a-Si₀.₇₅Ta₀.₂₁Al₀.₀₄O₂.₀₈₅; an ML model of a learned potential; density (d) 3.20 g cm⁻³
EuRu₃ (P4/m); ML-r²SCAN; Drude plasma frequency 3.11 eV
P4₂/mnm TiO₂(100)/P4/nmm BaZrN₂(001) heterostructure; ML-r2SCAN+rVV10 with HSE06 band edges; VBO (TiO₂ relative to BaZrN₂) -2.59 eV
Zr₂Pd₄ZnAl (P-3m1); ML-r²SCAN; modulus of elasticity in shear 47.4 GPa
Ca₃MnN₃ (P6₃/m), point defect N_Ca; ML-HSE (remark: further charges may be stable); (+1/0) donor level above the valence band 0.59 eV
In0.3125Al0.6875As0.3125P0.375Sb0.3125/Al0.9375Ga0.0625Sb on InP(001); ML-HSE06 + SOC (remark: this method failed a lab check); VBO (In₀.₃₁₂₅Al₀.₆₈₇₅As₀.₃₁₂₅P₀.₃₇₅Sb₀.₃₁₂₅ relative to Al₀.₉₃₇₅Ga₀.₀₆₂₅Sb) -0.56 eV
(010)-oriented GdTm₂Al₃Te₃O₁₈ surface (Cc); ML-r²SCAN (remark: 4f levels left out); IP 6.64 eV
amorphous Se66Al34 oxynitride with 5% N; ML-r²SCAN (remark: a learned potential made the glass); predicted band gap including tail states 3.12 eV
ZrWC₂ (P6₃/mmc), Zr_W + W_Zr antisite pair, charge: 0; ML-r²SCAN; swap energy ΔE_swap for two nearby atoms 1.85 eV
F-43m CdTe(111)A/P6₃/mmc MoTe₂(0001) heterostructure, coincidence cell 2; ML-r2SCAN+rVV10 with HSE06 band edges; VBO (CdTe relative to MoTe₂) 0.30 eV
R-3m RbTmS2(0001) on Pm-3m BaSnO3(110); ML-r2SCAN+rVV10 with HSE06 band edges (remark: 4f levels left out); VBO (RbTmS₂ relative to BaSnO₃) 2.73 eV
crystalline Zr3AlMg4 on amorphous HfSiO4; ML-r²SCAN (remark: a learned potential made the glass; this method failed a lab check); effective work function 3.75 eV
Rh₄Ir₅ (Immm); ML-r²SCAN; Drude plasma frequency 8.33 eV
Si0.625Ge0.375/Si0.8125Ge0.1875 on Si0.5Ge0.5(001); ML-HSE06 + SOC (remark: this method failed a lab check); VBO (Si₀.₆₂₅Ge₀.₃₇₅ relative to Si₀.₈₁₂₅Ge₀.₁₈₇₅) 0.10 eV
W₅Mn (C2/m); ML-r²SCAN; Drude plasma frequency 4.86 eV
amorphous As76Zn9Sb9Al6 oxide; ML-r²SCAN (remark: a learned potential made the glass); dielectric constant κ (static) 9.0